formula & space group & system & method & remark & result \\
\hline
Nb2TiZnBa4O12 & Pm, no. 6 & - & ML-G0W0 with spin-orbit coupling & - & estimated band gap 4.24 eV \\
a-Ge36Si10Se34Te20 & - & - & ML-r2SCAN+D3 & a learned potential made the glass & formation energy -0.10 eV/atom \\
a-Se42Al14Te44 & - & - & ML-r2SCAN+rVV10 & a learned potential made the glass & formation energy -0.19 eV/atom \\
TaMnCa2O6 & P2_1/c, no. 14 & - & ML-HSE06 hybrid DFT & - & estimated band gap 2.31 eV \\
PtGa (101) & P4/mmm, no. 123 & - & ML-r2SCAN meta-GGA & - & work function 4.78 eV \\
film of AlInP2(112) [zincblende (110)] on MgO(100) & - & - & ML-r2SCAN+rVV10 & this method failed a lab check & work of separation 0.49 J/m² \\
Ga2K3Cs3F14 (010) & Pmn2_1, no. 31 & from the bulk band edges & ML-r2SCAN+U & - & ionization energy 7.28 eV \\
Fe4Ti3ScSb4 & P-43m, no. 215 & neutral Ti vacancy (V_Ti), μ_Ti at the Ti-rich limit & ML-r2SCAN meta-GGA & - & formation energy 1.45 eV \\
Hf2TaGe2 & P4/mbm & - & ML-r2SCAN meta-GGA & - & phonon-limited resistivity at 300 K 22.0 μΩ cm \\
BiCa2At & P6_3/mmc, no. 194 & - & ML-r2SCAN+rVV10 & - & shear modulus 16.7 GPa \\
film of K3Bi(0001) on GeAsSe(001) & - & - & ML-r2SCAN+rVV10 & this method failed a lab check & work of separation 0.38 J/m² \\
Al3Cu2RuMg3 & P-62m, no. 189 & - & ML-PBEsol + spin-orbit coupling & - & phonon-limited resistivity at 300 K 20.9 μΩ cm \\
YLuO3/NaNbO3 on PbTiO3(001) & - & - & an ML model of a dielectric-dependent hybrid + spin-orbit coupling & this method failed a lab check & hole barrier from the first layer into the second 0.45 eV \\
NbZnAgBr4 & I222, no. 23 & - & ML-r2SCAN+rVV10 & - & formation energy -0.72 eV/atom \\
P63/mmc Ti3Al(0001) on Cmce KO(110) & - & - & ML-r2SCAN+rVV10 with HSE06 band edges & this method failed a lab check & electron barrier 1.74 eV \\
Ba2CaAl2P4 & C2/m & Cs on Ba's site & ML-r2SCAN+rVV10 with HSE06 band edges & further charges may be stable & transition level above valence band (0/-1) 0.08 eV \\
Cu2RhNi5 & Immm, no. 71 & - & ML-r2SCAN meta-GGA & - & formation energy 0.06 eV/atom \\
HfMn7N2 & Fm-3m, no. 225 & neutral N vacancy (V_N), μ_N at the N-rich limit & ML-r2SCAN meta-GGA & - & formation energy 2.15 eV \\
Sn2NiSc & Cmcm, no. 63 & - & ML-r2SCAN meta-GGA & - & phonon-limited resistivity at 300 K 32.7 μΩ cm \\
β-Al0.5In0.25Ga1.25O3/β-Al1.25In0.5Ga0.25O3 on β-Al0.5Ga1.5O3(010) & - & - & an ML model of a dielectric-dependent hybrid + spin-orbit coupling & this method failed a lab check & electron barrier from the first layer into the second 0.14 eV \\
a-Hf0.49Zn0.34Sr0.14Si0.03O1.262N0.172 & - & - & ML-r2SCAN meta-GGA & a learned potential made the glass & static dielectric constant 16.8 \\
LaRh2/GaAs(100) interface & - & - & ML-r2SCAN with HSE06 band edges & this method failed a lab check & electron barrier 0.39 eV \\
Rb2Ag2SnPbS6 & P212121 & V on Sn's site & ML-DD-RSH-CAM & further charges may be stable & transition level above valence band (+1/0) 0.33 eV \\
Sn(NbO3)2 & P31m & N on O's site & ML-HSE06 hybrid DFT & further charges may be stable & transition level above valence band (+1/0) 0.55 eV \\
Co58P14Ga20B8 amorphous alloy & - & - & ML-r2SCAN meta-GGA & a learned potential made the glass & formation energy -0.12 eV/atom \\
Ca2OS & P4/nmm, no. 129 & - & ML-HSE06 hybrid DFT & - & estimated band gap 3.96 eV \\
a-Ga0.5B0.26Ca0.24O0.552N0.552 & - & - & ML-r2SCAN+rVV10 & a learned potential made the glass & Young's modulus 94 GPa \\
V4Eu3CaO12 & Pm, no. 6 & - & ML-r2SCAN+U & - & plasma frequency 0.85 eV \\
CrO6F2 & C2/m, no. 12 & - & ML-r2SCAN+rVV10 & - & hole mass 7.5 m_e \\
Bi3Ti electrode on amorphous Al2O3 & - & - & ML-r2SCAN meta-GGA & a learned potential made the glass; this method failed a lab check & effective work function 4.23 eV \\
silver thioaluminate (AgAlS2) & Pna2_1, no. 33 & (100) surface plane & ML-r2SCAN+rVV10 & - & surface energy 0.66 J/m2 \\
amorphous Si59Sr24La17 oxynitride with 20% N & - & - & ML-r2SCAN+rVV10 & a learned potential made the glass & density 3.91 g/cm³ \\